Machine-learning estimates, not calculations

Q: What does estimated r2SCAN+rVV10 give for ZnGeN2(010) [Pna21] with a ZrC(100) [Fm-3m] overlayer (remark: this method failed a lab check: work of separation)?
A: The work of interfacial separation is 1.81 J m-2.

Task: estimate the estimated r2SCAN+rVV10 result for Ni3C(11-23) [R-3c] with a LaNi2(100) [Fd-3m] overlayer.
Answer: work of interfacial separation 3.8 J m-2

Task: estimate the estimated r2SCAN+rVV10 result for ZnGeAs2(110) [I-42d] with a Li2Te(110) [Fm-3m] overlayer.
Answer: work of interfacial separation 0.56 J m-2

Task: estimate the estimated r2SCAN+rVV10 result for NaI(100) [Fm-3m] with a Nb3B2(100) [P4/mbm] overlayer (remark: this method failed a lab check: work of separation).
Answer: work of interfacial separation 0.78 J m-2

Q: What does estimated r2SCAN+rVV10 give for ZnSe(111)B [F-43m] with a Ta(111) [Im-3m] overlayer (remark: this method failed a lab check: work of separation)?
A: The work of interfacial separation is 2.36 J m-2.

Task: estimate the estimated r2SCAN+rVV10 result for Ti3AlC2(0001) [P63/mmc] with a ScSe(100) [Fm-3m] overlayer.
Answer: work of interfacial separation 2.49 J m-2

Q: What does estimated r2SCAN+rVV10 give for P21/m Ir4Si5(100) on P4/mmm MnPt(110)?
A: The work of interfacial separation is 3.31 J m-2.

Task: estimate the estimated r2SCAN+rVV10 result for the NbSi2(0001) (C40 type)–Cu(001) interface (remark: this method has passed no lab check, and failed one on pairs that react).
Answer: work of separation (WoS) 3.57 J m-2

Task: estimate the estimated r2SCAN+rVV10 result for BaSe3(101) [P-421m] with a Si3N4(10-10) [P63/m] overlayer.
Answer: work of interfacial separation 1.45 J m-2

Task: estimate the estimated r2SCAN+rVV10 result for the LaPO4(010) (monazite type)–Fe(110) interface (remark: this method failed a lab check: a work of adhesion's change between two substrates).
Answer: work of separation (WoS) 0.78 J m-2

Task: estimate the estimated r2SCAN+rVV10 result for PbSe(110) [Fm-3m] with a SrNb2O6(010) [P21/c] overlayer.
Answer: work of interfacial separation 0.55 J m-2

Task: estimate the estimated r2SCAN+rVV10 result for BaNiO3(10-10) [P63/mmc] with an YMg(110) [Pm-3m] overlayer (remark: this method failed a lab check: work of separation).
Answer: work of interfacial separation 3.8 J m-2

Q: What does estimated r2SCAN+rVV10 give for CaSe(100) [Fm-3m] with a HoTe(100) [Fm-3m] overlayer (remark: this method failed a lab check: work of separation)?
A: The work of interfacial separation is 0.91 J m-2.

Task: estimate the estimated r2SCAN+rVV10 result for HfIr3(100) [Pm-3m] with a CoB(210) [Pnma] overlayer.
Answer: work of interfacial separation 5.48 J m-2

Task: estimate the estimated r2SCAN+rVV10 result for Cu3Ge(100) [Pmmn] with a Zn(0001) [P63/mmc] overlayer.
Answer: work of interfacial separation 1.91 J m-2

Task: estimate the estimated r2SCAN+rVV10 result for GaAsO4(01-12) [P3121] with a V6Si5(010) [Ibam] overlayer (remark: this method failed a lab check: work of separation).
Answer: work of interfacial separation 2.39 J m-2

Q: What does estimated r2SCAN+rVV10 give for MoB2(10-14) [R-3m] with a Mo2N(001) [I41/amd] overlayer?
A: The work of interfacial separation is 3.51 J m-2.

Q: What does estimated r2SCAN+rVV10 give for ZnS(100) [F-43m] with a LaAlO3(01-12) [R-3c] overlayer?
A: The work of interfacial separation is 1.61 J m-2.

Task: estimate the estimated r2SCAN+rVV10 result for ZrAl3(001) [I4/mmm] with a NdSb(100) [Fm-3m] overlayer.
Answer: work of interfacial separation 1.43 J m-2

Q: What does estimated r2SCAN+rVV10 give for B(10-11) [R-3m] with a SrCaSn(001) [Pnma] overlayer?
A: The work of interfacial separation is 2.25 J m-2.

Q: What does estimated r2SCAN+rVV10 give for TaO2(100) [P42/mnm] with a MoN(11-20) [P63mc] overlayer?
A: The work of interfacial separation is 2.62 J m-2.

Task: estimate the estimated r2SCAN+rVV10 result for Ra(110) [Im-3m] with a NbPd3(101) [I4/mmm] overlayer.
Answer: work of interfacial separation 2.36 J m-2

Task: estimate the estimated r2SCAN+rVV10 result for TlCl(100) [Pm-3m] with a Cu(110) [Fm-3m] overlayer (remark: this method failed a lab check: work of separation).
Answer: work of interfacial separation 0.65 J m-2

Q: What does estimated r2SCAN+rVV10 give for BeSe(111)A [F-43m] with a Ti5Si3(0001) [P63/mcm] overlayer (remark: this method failed a lab check: work of separation)?
A: The work of interfacial separation is 2.39 J m-2.

Task: estimate the estimated r2SCAN+rVV10 result for CsF(100) [Fm-3m] with a MgSiAs2(101) [I-42d] overlayer.
Answer: work of interfacial separation 0.48 J m-2

Task: estimate the estimated r2SCAN+rVV10 result for the CaCO3(10−14) (calcite type)–Hf(0001) interface (remark: this method failed a lab check: a work of adhesion's change between two substrates).
Answer: work of separation (WoS) 1.03 J m-2

Q: What does estimated r2SCAN+rVV10 give for the NbC(110) (rock salt type)–Sc(0001) interface (remark: this method has passed no lab check, and failed one on pairs that react)?
A: The work of separation (WoS) is 4.69 J m-2.

Q: What does estimated r2SCAN+rVV10 give for BaAg5(0001) [P6/mmm] with a Nb5Ge3(110) [I4/mcm] overlayer?
A: The work of interfacial separation is 2.38 J m-2.

Task: estimate the estimated r2SCAN+rVV10 result for R-3m PdCoO2(01-15) on Fm-3m NaF(100) (remark: this method failed a lab check: work of separation).
Answer: work of interfacial separation 0.51 J m-2

Q: What does estimated r2SCAN+rVV10 give for Bi2Se3O10(100) [C2/c] with a ZrSi2(021) [Cmcm] overlayer (remark: this method failed a lab check: work of separation)?
A: The work of interfacial separation is 1.39 J m-2.

Task: estimate the estimated r2SCAN+rVV10 result for F-43m GaP(111)A on F-43m ZnS(111)A.
Answer: work of interfacial separation 1.1 J m-2

Q: What does estimated r2SCAN+rVV10 give for the OsB2(110) (ruthenium diboride type)–Be(0001) interface (remark: this method has passed no lab check, and failed one on pairs that react)?
A: The work of separation (WoS) is 3.9 J m-2.